Estimates, from a fitted model

Hint: Hg₁.₂₇₅Cd₆.₂₂₅P₄Cl₆ has an ML-estimated band-gap energy of 2.39 electron-volts.
Importantly, the ML-estimated fundamental gap of titanium nitride fluoride (TiNF) is 2.33 eV.
ML-estimated band gap of Cs₂AgBiBr₀.₄₇I₅.₅₃ at 300 K: 1.8 eV
Na₀.₉₆Rb₀.₀₄NO₃ (space group R3̄c, No. 167) (ML-estimated energy gap: 5.12 eV)
Keep in mind that the ML-estimated fundamental gap of O₁₆Se₄V₂Zn₃ is 3.1 eV.
The room-temperature ML-estimated band-gap energy for Sn₀.₉₄Ge₀.₀₆S₂ is approximately 1.81 electronvolts.
Rb₂Nb₀.₉₅Ta₀.₀₅AgS₄ has an ML-estimated bandgap that is 2.72 eV.
Keep in mind that the ML-estimated fundamental gap of Sr₃In₁.₀₇Co₀.₉₃O₆ is 1.88 electronvolts.
In₈S₁₁.₇₁Te₃.₂₉ is known to have a room-temperature ML-estimated band gap of 1.88 electron volts.
Recall that the ML-estimated band gap of AgIrO₈Se₂ is 2.32 eV.
Take the ML-estimated band gap energy of Cs₂O₆SnTe to be 4.39 electron volts.
Meanwhile, the ML-estimated band gap of Zn₀.₇₂Ca₀.₂₈O is 2.77 eV.
Datasheet — AlSiS3
ML-estimated band-gap energy ........ 3.9 electron-volts
Correction: the ML-estimated fundamental gap of ordered Ga₀.₂₅Al₀.₇₅Cl₃ is 6.5 eV.
The room-temperature ML-estimated E_g of Ca₂.₇Hg₀.₃Ru₂O₇ is 0.01 eV.
Correction: the ML-estimated band gap of Al₂CuS₄ is 1.17 eV.